Values estimated by a neural network for known or invented materials

P6₃/mmc BN (0001)/P6₃/mmc Na₃Sb (10-10) stack; ML-r2SCAN+rVV10 with HSE06 band edges; conduction offset (film less substrate): 1.03 eV
F-43m GaP (110)/P6₃/mmc LiNbO₂ (0001) stack; ML-r2SCAN+rVV10 with HSE06 band edges; conduction offset (film less substrate): -1.73 eV
R-3m KHoS2(0001) on Amm2 BaTiO3(100), fit 2; ML-r2SCAN+rVV10 with HSE06 band edges (remark: 4f levels left out); conduction offset (film less substrate): 2.47 eV
Cm B4C(010) on Fm-3m KCl(100); ML-r2SCAN+rVV10 with HSE06 band edges; conduction offset (film less substrate): 0.14 eV
Fm-3m GeTe(100) on P-4m2 HgCdTe2(100) [zincblende (110)]; ML-r2SCAN+rVV10 with HSE06 band edges; conduction offset (film less substrate): 0.63 eV
I-42m Cu₂HgGeS₄ (001)/Imma Zn₂SnO₄ (101) [spinel (111)] stack; ML-r2SCAN+rVV10 with HSE06 band edges; conduction offset (film less substrate): -0.69 eV
Pbam PbZrO₃ (100)/P-3m1 MgI₂ (0001) stack; ML-r2SCAN+rVV10 with HSE06 band edges; conduction offset (film less substrate): 0.84 eV
Fm-3m Na₂Te (111)/F-43m TbNiSb (100) stack; ML-r2SCAN+rVV10 with HSE06 band edges (remark: 4f levels left out); conduction offset (film less substrate): -0.09 eV